Formula & Space group & System & Theory & Unrelaxed formation energy [eV] \\
\hline
IrNi & P4/mmm & neutral Ni vacancy, Ni-rich & ML-DFT-r2SCAN & 1.60 \\
Fe₆AuSi & P4/mmm, no. 123 & neutral missing Au atom (VAu), Au-rich chemical potentials & ML-DFT-r2SCAN & 1.95 \\